compound  space group  theory  mean ε2 over 800–2500 nm (interband only, no Drude term)
BaMg2Cu3  Cmcm, no. 63  ML-r²SCAN  46
HfTi7Cu7GeSb16  C2, no. 5  ML-r²SCAN  30
Ba4BiN  P2/m, no. 10  ML-r²SCAN+rVV10  5
ZrPd6Ge6  P6/mmm  ML-r²SCAN  40
Ti3CdPd5Pt15  R-3m, no. 166  ML-r²SCAN  68
Sr3Be24Si6Ag12W  P-6m2, no. 187  ML-r²SCAN  39
Ca3Zn4Pd2Pt2  Pm, no. 6  ML-r²SCAN  38
Ba2PdRh6Si  R-3m, no. 166  ML-r²SCAN  48
La2Rh3IrAs4  P-4m2, no. 115  ML-r²SCAN  27
InZrZn3  Cmcm, no. 63  ML-r²SCAN  34
Sr2Sc5O9  C2/m, no. 12  ML-r²SCAN  3
Ca6YGa6Cu9Ir3  I-42m, no. 121  ML-r²SCAN  44
Dy4SnGe3Pd4  P-31m  ML-r²SCAN  24
NbPd2Pt3  P21/m  ML-r²SCAN  51
Sr14Zn8Ga23Ag28As2  P4/m  ML-r²SCAN+rVV10  44
CaRuIn4  Pmma, no. 51  ML-r²SCAN  21
Sr2WRh  R3m  ML-r²SCAN+rVV10  21
Sc2MgPd4Ca  P3m1  ML-r²SCAN  30
Mg2Bi3Ga  Pmm2  ML-r²SCAN  25
Sr2ZrGe2N2  P4_2, no. 77  ML-r²SCAN  7
HfTa5Al2  P-4m2, no. 115  ML-r²SCAN  43
V2NiPd8  C2/m, no. 12  ML-r²SCAN  68
HfMn2Be4NbB4  R3, no. 146  ML-r²SCAN  34
WRuZn  P4/nmm, no. 129  ML-r²SCAN  26